At the ML-r2SCAN level, ScYTiO5 in Amm2 shows a ρ of 4.27 g cm⁻³.
At the ML-r2SCAN level, Ga4 O12 Sm1 Y3 in R32 shows a bulk modulus (K) of 193 GPa.